Estimates from a network trained on simulations (not simulated directly)

1. Ni₅Zn₂GeB₂ in P4/mbm: ML-r²SCAN bare plasma frequency ω_pl 4.18 eV
2. Pt2AuSn6 in P-31m: ML-r²SCAN bare plasma frequency ω_pl 4.99 eV